Surrogate-model predictions

hexagonal yttrium disilicide (10-10) deposited on rhombohedral strontium uranate (01-12) by surrogate r²SCAN+rVV10 (remark: this method failed a lab check: work of separation) => work of separation 1.19 J/m^2
cubic Co2MnGa (110) deposited on tetragonal HgCdTe2 (100) [zincblende (110)] by surrogate r²SCAN+rVV10 (remark: this method failed a lab check: work of separation) => work of separation 1.48 J/m^2
tetragonal MnIr (101) deposited on fcc copper (110) by surrogate r²SCAN+rVV10 => work of separation 3.31 J/m^2
Pm-3m TiRe(100) on Cmcm ScGe2(010) by surrogate r²SCAN+rVV10 => work of separation 4.29 J/m^2
orthorhombic vanadium monoboride (001) deposited on FeB-type titanium monoboride (001) by surrogate r²SCAN+rVV10 => work of separation 4.87 J/m^2
P63/mcm Hf5Ge3(10-10) on Pnma Bi2S3(100) by surrogate r²SCAN+rVV10 (remark: this method failed a lab check: work of separation) => work of separation 2.6 J/m^2
α-Co2Si (101) deposited on hexagonal scandium diboride (11-20) by surrogate r²SCAN+rVV10 => work of separation 4.74 J/m^2
nickel (001)/rutile-structured titanium dioxide (100) interface by surrogate r²SCAN+rVV10 (remark: this method failed a lab check: a work of adhesion's change between two substrates) => work of separation 1.46 J/m^2
tetragonal Nb5Te4 (100) deposited on zinc-blende boron nitride (110) by surrogate r²SCAN+rVV10 (remark: this method failed a lab check: work of separation) => work of separation 0.32 J/m^2
hexagonal tantalum disulfide (0001) deposited on hexagonal titanium monoselenide (10-10) by surrogate r²SCAN+rVV10 => work of separation 0.4 J/m^2
zinc (0001)/niobium disilicide (11−21) interface by surrogate r²SCAN+rVV10 (remark: this method has passed no lab check, and failed one on pairs that react) => work of separation 2.24 J/m^2
hexagonal zinc (0001) deposited on orthorhombic molybdenum trioxide (100) by surrogate r²SCAN+rVV10 (remark: this method failed a lab check: work of separation) => work of separation 0.73 J/m^2
face-centered cubic aluminum (110) deposited on cubic barium stannate (100) by surrogate r²SCAN+rVV10 (remark: this method failed a lab check: work of separation) => work of separation 1.98 J/m^2
orthorhombic niobium monoboride (010) deposited on tetragonal molybdenum disilicide (001) by surrogate r²SCAN+rVV10 => work of separation 5.12 J/m^2
cubic TiW (100) [bcc (100)] deposited on rhombohedral Ti8C5 (01-12) by surrogate r²SCAN+rVV10 => work of separation 4.68 J/m^2
Fm-3m Co(110) on Pbcn W2C(101) by surrogate r²SCAN+rVV10 => work of separation 5.09 J/m^2